W (Pm$\bar{3}$n, no. 223), dilute solid solution of gallium
functional: ML-r2SCAN
ΔH$_{sol}$ (elemental solute reference): 0.50 eV

Be$_5$Ni$_2$Fe$_5$ (P4/mmm, no. 123), (001) facet
functional: ML-r2SCAN
E$_{surf}$: 2.36 J/m^2

CrF$_3$ (R$\bar{3}$c, no. 167), interstitial F diffusion, ion charge: -1, path: the easiest
functional: ML-r²SCAN on a learned potential's paths
activation barrier for hopping: 0.19 eV

Mg$_4$ZnIr$_3$ (R$\bar{3}$m, no. 166)
functional: ML-r2SCAN
elastic shear modulus: 65 GPa

CuAsOSe (Cc, no. 9), O-site vacancy
functional: ML-r²SCAN with HSE06 band edges
remark: further charges may be stable
(0/-) level relative to the valence band maximum: 0.98 eV

Nd3Ge2O8Cl (P1), Cl migration by the interstitial mechanism, charge: -1, path: the easiest
functional: ML-r²SCAN on a learned potential's paths
activation barrier for hopping: 0.32 eV

Ca6PtP2 (P-62m)
functional: ML-r²SCAN+rVV10
elastic shear modulus: 26.3 GPa

non-crystalline Mg$_{0.79}$Si$_{0.21}$O$_{0.778}$N$_{0.288}$
functional: ML-r²SCAN+rVV10
remark: a learned potential made the glass
ΔE$_{form}$: -2.38 eV/atom

LaNi$_4$Pt (Cmmm, no. 65), (110) facet
functional: ML-r2SCAN
workfunction: 3.25 eV

P21/m TaSe3(10-1) on Fd-3m Si(110), fit 4
functional: ML-r²SCAN+rVV10 with HSE06 band edges
remark: this method failed a lab check
φ$_{Bn}$: 0.44 eV

Cu$_9$ZnAu$_2$ (P2$_1$/m, no. 11)
functional: ML-r2SCAN
plasma frequency ω$_p$: 7.44 eV

Bi$_{10}$Te$_5$Se$_4$S$_6$ (Cm, no. 8)
functional: ML-HSE06
ε$_{inf}$: 16.2